Properties predicted by machine learning for known or invented materials (not calculations).

formula  functional  remark  formation energy E_f [eV atom⁻¹]
amorphous Se21Sb6S66Te7  ML-r2SCAN+D3  a learned potential made the glass  0.1
a-As₃₉S₅₂Sb₉  ML-r2SCAN+D3  a learned potential made the glass  -0.1